Machine-learning estimates, not calculations

[ML-HSE06] 4H-SiC, Cl on C's site next to N on C's site: binding energy (positive if they attract) (Cl_C(+1) + N_C(+1) → Cl_C–N_C(+2)) = -0.07 eV
[ML-estimated r2SCAN] ZrO2 (P21/c), C in interstitial configuration, q = +2, monoclinic: migration barrier = 1.55 eV
[ML-estimated HSE06] zinc-blende GaAs, Cl on As's site next to Te on As's site: binding energy (positive if they attract) (Cl_As(+2) + Te_As(+1) → Cl_As–Te_As(+3)) = -0.48 eV
[estimated HSE06] β-Ga2O3 (C2/m), Zr-on-Ga substitution directly beside the Si-on-O substitution (remark: shallow levels aren't counted): (+3/+1) level measured from the valence band maximum = 2.12 eV
[ML-r2SCAN] ZnO (P63mc), N migration by the vacancy mechanism, wurtzite, on O's site, paired with a vacancy of O, charge -1: long-range migration barrier = 2.64 eV
[ML-predicted r2SCAN] MgO (Fm-3m), C on interstitial sites, q = +2, rock-salt: migration barrier = 2.28 eV
[estimated HSE06] zinc-blende ZnSe (F-43m), complex of substitutional lithium on the zinc sublattice and interstitial potassium: binding energy (positive if they attract) (Li_Zn(-1) + K_i(+1) → Li_Zn–K_i(0)) = 0.59 eV
[ML-predicted HSE06 hybrid DFT] quartz (SiO₂) (P3₂21), vanadium interstitial next to an Al dopant on a Si site (remark: shallow levels aren't counted): transition level ε(+/2+) measured down from the CBM = 7.71 eV
[surrogate HSE06] α-Al2O3, complex of substitutional Nb on the Al sublattice and Y at an Al site: fixed-charge binding energy for Nb_Al(-1) + Y_Al(0) → Nb_Al–Y_Al(-1) = 0.52 eV
[ML-predicted HSE06] sphalerite-type CdTe, complex of aluminum substituting for cadmium and silicon on the cadmium site (remark: shallow levels aren't counted): ε(+3/+1) − E_V = 1.03 eV
[surrogate HSE06] zinc-blende SiGe, Sn_Ge-O_i complex, an ordered alloy: binding energy (positive if they attract) (Sn_Ge(0) + O_i(0) → Sn_Ge–O_i(0)) = 0.02 eV
[ML-HSE06] anatase TiO2, nearest-neighbor pair of an extra, interstitial Fe atom and an Al atom occupying a Ti site: complex binding energy, Al_Ti(-1) + Fe_i(+3) → Al_Ti–Fe_i(+2) = 0.7 eV
[ML-predicted HSE06] silicon, I on Si's site next to Sn on Si's site (remark: shallow levels aren't counted): position of the +2/+1 level above the VBM = 0.65 eV
[estimated HSE06] HfZrO4 (Pc), Be replacing a Hf atom paired with a Ta atom occupying a Hf site, an ordered alloy: stabilization energy of the pair in Be_Hf(-2) + Ta_Hf(-1) → Be_Hf–Ta_Hf(-3) = -0.05 eV
[estimated HSE06] rhombohedral LaAlO3, complex of Zn substituting for La and substitutional Cu on the La site at nearest-neighbour separation: binding energy of the -3 complex = 0.11 eV
[estimated HSE06] bixbyite In2O3 (Ia-3), As substituting for O paired with one B atom in place of a host In atom at nearest-neighbour distance (remark: shallow levels aren't counted): distance of the 0/-1 level below the conduction band = 0.34 eV